A fitted model's guesses for possibly hypothetical materials (not simulated directly):

- Sr2CaZn2Ge7 [#2], (120) surface: ML-r²SCAN electron work function 3.75 eV
- La4Sb2I3 [#164]: ML-r²SCAN+rVV10 K0 26.4 GPa